formula & theory & interface dipole [eV] \\
\hline
CaHBr(001) [P4/nmm]/GeO$_2$(100) [P4$_2$/mnm] junction, coincidence cell 2 & ML-r2SCAN+rVV10 & -0.04 \\